Estimates, from a fitted model

ML-estimated band gap [eV]
Cr<sub>1.3</sub>B<sub>0.7</sub>O<sub>3</sub>: 3.16
Ag2Ti2O5: 2.78
InAs<sub>0.9934</sub>N<sub>0.0066</sub>: 0.34
RbNaZrS3: 2.46
Na<sub>2</sub>CdSnO<sub>4</sub>: 3.47
Sr<sub>2</sub>I<sub>2</sub>O<sub>0.75</sub>Te<sub>0.25</sub>: 3.97
GaAs<sub>0.35</sub>Sb<sub>0.65</sub>: 0.71
Zn<sub>0.8</sub>Mg<sub>0.2</sub>Te: 2.42
Na<sub>3.6</sub>Li<sub>0.4</sub>SnS<sub>4</sub> [P-42<sub>1</sub>c]: 2.86
RbSbP2Se6 [P21]: 2.15
Ca0.56Cd0.44O: 3.65
Rb<sub>5</sub>BaP<sub>5</sub>I<sub>6</sub>O<sub>13</sub>: 4.83
BaLaFeCuO5: 1.64
BaBi2S4: 1.32
AgAl0.7In0.3Te2: 1.75
Ba<sub>2</sub>Ni<sub>0.8</sub>Mg<sub>0.2</sub>TeO<sub>6</sub>: 3.39